Estimated by a model fitted to DFT

m-HfO2, beryllium in an interstitial position paired with lithium in an interstitial position; surrogate HSE06 hybrid DFT; binding energy of the complex (n-type limit, E_F = E_c, positive if bound): 0.45 eV
3C-SiC in F-43m, In on Si's site next to Te on Si's site; ML-estimated HSE06 hybrid DFT; binding energy of the complex ((In_Si–Te_Si)• from In_Si′ + Te_Si••, positive if bound): 0.77 eV